formula & symmetry & theory & shear modulus [GPa] \\
\hline
cubic Ag$_{2}$Ga$_{2}$O$_{13}$Ti$_{5}$ & Fm$\bar{3}$m, #225 & ML-r²SCAN & 65 \\
Ti2VPt & P42/mmc & ML-r²SCAN & 92 \\
orthorhombic As$_{5}$Cd$_{2}$Th$_{7}$ & Cmmm, #65 & ML-r²SCAN & 39 \\
MoMn5Co6 & Immm & ML-r²SCAN & 114 \\
rhombohedral Al$_{7}$Au$_{2}$Ca$_{3}$ & R$\bar{3}$m, #166 & ML-r²SCAN & 49 \\
V5Zn2C3 & R-3m & ML-r²SCAN & 126 \\
BeGa2Ge4Te5Rh3 & P3 & ML-r²SCAN+rVV10 & 48 \\
Sr3CaTi2O8 & P-3m1 & ML-r²SCAN & 37 \\
DyRhB4 & Pbam & ML-r²SCAN & 162 \\
YThSn2 & Pmma & ML-r²SCAN & 35 \\
orthorhombic CoGa$_{4}$Mg & Pmma, #51 & ML-r²SCAN & 51 \\
orthorhombic Ag$_{2}$SnSr$_{2}$ & Immm, #71 & ML-r²SCAN & 22 \\
monoclinic ordered YHf$_{0.5}$Zr$_{0.5}$As$_{2}$ & P2/m, #10 & ML-r²SCAN & 65 \\
orthorhombic InMnNbNi & Pmm2, #25 & ML-r²SCAN & 56 \\
hexagonal B$_{4}$Cs$_{2}$In$_{4}$KN$_{4}$ & P$\bar{6}$m2, #187 & ML-r²SCAN+rVV10 & 23 \\
trigonal LaPd$_{2}$Rh$_{3}$ScSi$_{3}$ & P321, #150 & ML-r²SCAN & 59 \\